Rough figures, taken from calculations and perturbed at random.

As for the orthorhombic Ag₂GeS₃(100)/monoclinic ZrO₂(111̄) heterojunction, the valence offset (film less substrate) with approximate r2SCAN+rVV10 with HSE06 band edges comes out at about 1.58 eV.
Approximate r2SCAN+rVV10 with HSE06 band edges valence offset (film less substrate) for the orthorhombic Rb₂PtS₂(001)/orthorhombic GeAsSe(001) heterojunction: about 1.42 eV.
In the case of the tetragonal CuGaTe₂(110)/orthorhombic LaYO₃(100) heterojunction, the valence offset (film less substrate) from approximate r2SCAN+rVV10 with HSE06 band edges is about 2.4 eV.
The approximate r2SCAN+rVV10 with HSE06 band edges data give the valence offset (film less substrate) for P63/mmc InGaO3(0001) on Fm-3m Li2O(111) as -2.62 eV.
This section concerns the orthorhombic CaH₂(011)/cubic La₂O₃(110) heterojunction, whose valence offset (film less substrate) in approximate r2SCAN+rVV10 with HSE06 band edges is 0.88 eV.
The approximate r2SCAN+rVV10 with HSE06 band edges valence offset (film less substrate) for the hexagonal BN(0001)/hexagonal Na₃Sb(0001) heterojunction is -4.67 eV.
Approximate r2SCAN+rVV10 with HSE06 band edges valence offset (film less substrate) for the orthorhombic Sc₂Te₃(001)/zinc-blende ZnTe(110) heterojunction: about -0.13 eV.
Density functional theory with approximate r2SCAN+rVV10 with HSE06 band edges puts the valence offset (film less substrate) for the orthorhombic KAuO₂(010)/monoclinic Ga₂O₃(100) heterojunction at 2.7 eV.
The table lists the approximate r2SCAN+rVV10 with HSE06 band edges valence offset (film less substrate) for the chalcopyrite CuInTe₂(103)/hexagonal WS₂(0001) heterojunction as 0.6 eV.
For the trigonal CaCd₂Sb₂(0001)/InSe(0001) (P6₃/mmc) heterojunction, the valence offset (film less substrate) at the approximate r2SCAN+rVV10 with HSE06 band edges level of theory is about 1.81 eV.
System: the cubic Cs₂PbCl₆(100)/rhombohedral Ga₂O₃(011̄2) heterojunction; functional: approximate r2SCAN+rVV10 with HSE06 band edges; valence offset (film less substrate): -0.4 eV.
The approximate r2SCAN+rVV10 with HSE06 band edges prediction for the valence offset (film less substrate) of I-4 Cu2ZnGeTe4(100) on I4/m Ga2Te5(121) is about 0.8 eV.
[approximate r2SCAN+rVV10 with HSE06 band edges] The valence offset (film less substrate) for the orthorhombic GeSe(100)/wurtzite-stannite Cu₂ZnSiS₄(010) heterojunction is about 0.74 eV.
If approximate r2SCAN+rVV10 with HSE06 band edges is used for the tetragonal Si₃Ge(110) [diamond structure (100)]/tetragonal BiOF(001) heterojunction, the resulting valence offset (film less substrate) is 3.0 eV.
At the approximate r2SCAN+rVV10 with HSE06 band edges level, the valence offset (film less substrate) for the benitoite-type BaTiSi₃O₉(0001)/tetragonal CdGeAs₂(101) heterojunction is -3.62 eV.
In this work, the valence offset (film less substrate) for R-3c Ga2O3(0001) on P3121 GaPO4(0001) at the approximate r2SCAN+rVV10 with HSE06 band edges level is 1.27 eV.
In this work, the valence offset (film less substrate) for P-3m1 SnS2(0001) on Fm-3m HfO2(111) at the approximate r2SCAN+rVV10 with HSE06 band edges level is 0.0 eV.
